Machine-learning estimates, not calculations

* Fm-3m Pt(110) on R-3 MgTiO3(01-12): ML-r2SCAN+rVV10 (remark: this method failed a lab check: work of separation) work of interfacial separation 1.66 J/m²
* CsPbCl3(110)/BaSiN2(010) interface: ML-r2SCAN+rVV10 work of interfacial separation 0.36 J/m²
* TiSb2(110)/GaP(110) interface: ML-r2SCAN+rVV10 (remark: this method failed a lab check: work of separation) work of interfacial separation 1.05 J/m²
* Ti(10-11)/Ru2Si(100) interface: ML-r2SCAN+rVV10 work of interfacial separation 6.13 J/m²
* P6/mmm YSi2(10-11) on Pm-3m HoRh(110): ML-r2SCAN+rVV10 work of interfacial separation 2.55 J/m²
* Fm-3m YB12(110) on F-43m GaN(110): ML-r2SCAN+rVV10 (remark: this method failed a lab check: work of separation) work of interfacial separation 3.41 J/m²
* Nb5Se4(110)/ZrSi(001) interface: ML-r2SCAN+rVV10 work of interfacial separation 1.62 J/m²
* MnGa(001)/KYS2(0001) interface: ML-r2SCAN+rVV10 (remark: this method failed a lab check: work of separation) work of interfacial separation 0.23 J/m²
* CoAl(110) bonded to cubic perovskite-structured SrMoO3(110): ML-r2SCAN+rVV10 (remark: this method has passed no lab check, and failed one on pairs that react) work of separation (WoS) 1.92 J/m²
* W5Si3(100)/Li(100) interface: ML-r2SCAN+rVV10 work of interfacial separation 2.17 J/m²
* ZrNi3(10-10)/Zr(0001) interface: ML-r2SCAN+rVV10 work of interfacial separation 4.5 J/m²
* Nd2O2Se(01-11)/Ba3Nb2O8(01-12) interface: ML-r2SCAN+rVV10 work of interfacial separation 0.95 J/m²